Estimates, from a fitted model

Columns: ML-estimated bulk modulus [gigapascals]; ML-estimated melting point [K]; ML-estimated highest optical phonon frequency [cm⁻¹]; ML-estimated atomic volume [Å³]; ML-estimated total thermal conductivity [W/(m K)]
AlPd4Yb | 149, 1600, 301, 16.35, 25
BaIn | 24.3, 1100, 94.2, 37.5, 10
BO3Sr | 71, 1500, 1389, 12.87, 2.3
BaMnO2 | 83, 1700, 579, 16.63, 2.4
NdTi | 50.0, 1300, 183, 25.7, 11
SrGd2In2O7 | 148, 2100, 663, 13.92, 2.1
ScMg2Bi2 | 43.8, 1200, 255, 27.1, 3.1
GeBi2O4 | 67, 1200, 707, 15.67, 1.4
TiHSi2O6 | 81, 1400, 1867, 11.09, 4.4
Ag3PSe4 | 40.3, 900, 409, 23.8, 0.33
Ir0.21Os0.79 | 390, 3000, 210, 13.95, 76
Si0.95Ag0.05 | 89, 1200, 502, 18.98, 18
Mg0.08Si0.92F4 | 13.0, 340, 917, 14.38, 2.6
Ni2GeS4 | 88, 1200, 404, 16.72, 3.2
Ir0.6Re0.4 | 370, 2900, 191, 14.19, 58
BaCo3O6 | 102, 1600, 756, 12.38, 3.3